A fitted model's guesses:

Calculations on the a-SiO2/a-HfO2 interface with Mg–Be oxide interlayer (cation ratio 75:25) with ML-r2SCAN meta-GGA (remark: a learned potential made the glass; this method failed a lab check; the HfO2 is largely crystalline) yield a threshold shift of -0.259 V.
With ML-r2SCAN meta-GGA, we obtain for a-SiO2/(Ba,Yb)O_x/a-HfO2 (interlayer with Ba:Yb = 50:50 and 3.6×10¹⁴ cations cm⁻²) (remark: a learned potential made the glass; this method failed a lab check; the HfO2 is largely crystalline) a threshold shift of -0.917 V.
Calculations on a stack with Te oxide between amorphous SiO2 and amorphous HfO2 at a coverage of 10.9×10¹⁴ cations/cm² with ML-r2SCAN meta-GGA (remark: a learned potential made the glass; this method failed a lab check; the HfO2 is largely crystalline) yield a threshold shift of -0.913 V.
With ML-r2SCAN meta-GGA, we obtain for the a-SiO2/a-HfO2 interface with Zr–Tb oxide interlayer (cation ratio 75:25) (remark: a learned potential made the glass; this method failed a lab check; the HfO2 is largely crystalline) a threshold shift of -0.163 V.
With ML-r2SCAN meta-GGA, we obtain for amorphous SiO2/HfO2 with an oxide layer of 75% Sn and 25% Eu (remark: a learned potential made the glass; this method failed a lab check; the HfO2 is largely crystalline) a threshold shift of -0.118 V.
With ML-r2SCAN meta-GGA, we obtain for the a-SiO2/a-HfO2 interface with Gd–Mo oxide interlayer (cation ratio 75:25) (remark: a learned potential made the glass; this method failed a lab check; the HfO2 is largely crystalline) a threshold shift of -0.335 V.
Calculations on the a-SiO2/a-HfO2 interface with Nb–In oxide interlayer (cation ratio 50:50) with ML-r2SCAN meta-GGA (remark: a learned potential made the glass; this method failed a lab check; the HfO2 is largely crystalline) yield a threshold shift of -0.137 V.
Calculations on the a-SiO2/a-HfO2 interface with Lu–Mo oxide interlayer (cation ratio 50:50) with ML-r2SCAN meta-GGA (remark: a learned potential made the glass; this method failed a lab check; the HfO2 is largely crystalline) yield a threshold shift of -0.119 V.
With ML-r2SCAN meta-GGA, we obtain for a stack with Ho oxide between amorphous SiO2 and amorphous HfO2 at a coverage of 10.9×10¹⁴ cations/cm² (remark: a learned potential made the glass; this method failed a lab check; the HfO2 is largely crystalline) a threshold shift of -0.340 V.
With ML-r2SCAN meta-GGA, we obtain for the a-SiO2/a-HfO2 interface with La–Ga oxide interlayer (cation ratio 50:50) (remark: a learned potential made the glass; this method failed a lab check; the HfO2 is largely crystalline) a threshold shift of -0.363 V.
Calculations on the a-SiO2/a-HfO2 interface with Gd–Tb oxide interlayer (cation ratio 75:25) with ML-r2SCAN meta-GGA (remark: a learned potential made the glass; this method failed a lab check; the HfO2 is largely crystalline) yield a threshold shift of -0.440 V.
Calculations on the a-SiO2/a-HfO2 interface with Ra–Th oxide interlayer (cation ratio 50:50) with ML-r2SCAN meta-GGA (remark: a learned potential made the glass; this method failed a lab check; the HfO2 is largely crystalline) yield a threshold shift of -0.789 V.
With ML-r2SCAN meta-GGA, we obtain for the a-SiO2/a-HfO2 interface with Ag–Ti oxide interlayer (cation ratio 50:50) (remark: a learned potential made the glass; this method failed a lab check; the HfO2 is largely crystalline) a threshold shift of -0.639 V.
With ML-r2SCAN meta-GGA, we obtain for a-SiO2/(Ac,Ho)O_x/a-HfO2 (interlayer with Ac:Ho = 50:50 and 3.6×10¹⁴ cations cm⁻²) (remark: a learned potential made the glass; this method failed a lab check; the HfO2 is largely crystalline) a threshold shift of -0.476 V.
With ML-r2SCAN meta-GGA, we obtain for a stack with P oxide between amorphous SiO2 and amorphous HfO2 at a coverage of 3.6×10¹⁴ cations/cm² (remark: a learned potential made the glass; this method failed a lab check; the HfO2 is largely crystalline) a threshold shift of -0.478 V.
With ML-r2SCAN meta-GGA, we obtain for the a-SiO2/a-HfO2 interface with Sr–Sm oxide interlayer (cation ratio 50:50) (remark: a learned potential made the glass; this method failed a lab check; the HfO2 is largely crystalline) a threshold shift of -0.880 V.